Neural-network predictions for possibly hypothetical materials

glassy silicon bismuth hafnium oxide (Si0.42Bi0.35Hf0.23O1.825)
functional: ML-r2SCAN+rVV10
remark: a learned potential made the glass
formation energy E_f: -2.64 eV per atom

MgSrSbF (space group P4/nmm), Gd_Mg
functional: ML-r2SCAN with HSE06 band edges
remark: further charges may be stable; 4f levels left out
trap level E_t − E_v (0/+): 1.59 eV

SbCl5 (space group P63/mmc)
functional: ML-r2SCAN+rVV10
hole eff. mass: 5.4 m_0

MnSe (2L)
functional: ML-r2SCAN+rVV10
remark: this method failed a lab check
separation energy per unit area: 0.350 J m⁻²